At the ML-r²SCAN+rVV10 level, Y3ScTe6 (P2_1/m, monoclinic) (at 300 K) shows a lattice thermal conductivity of 1.7 W/(m K).
According to ML-r²SCAN+rVV10, ZnSb (100)/GaP (110) has a shortest distance across of 2.4 Å.
At the ML-r²SCAN level, Ba3CaO4 (Pm-3m) shows a r2SCAN gap without the coupling of 2.3 eV.
At the ML-r²SCAN level, Sr2Ga3Ni2Au8 (C2/m) shows a resistivity times mean free path of 19 ×10⁻¹⁶ Ω m².
According to ML-r²SCAN+rVV10, Tl(0001) on CaTiO3(100) (orthorhombic perovskite structure) has a spacing of 2.5 Å.
At the ML-r²SCAN level, Ag2In3Ca4CsP4H8 (P-1, triclinic) shows a volume of 19 Å³ per atom.
At the ML-r²SCAN level, MgPd12Co3 (P4/mmm) shows an estimated band gap with spin-orbit coupling of 0.0 eV.
At the ML-r²SCAN level, CaLa2AsO6 (P21/c) (at 300 K) shows a median speed (heat carriers) of 2.9 km/s.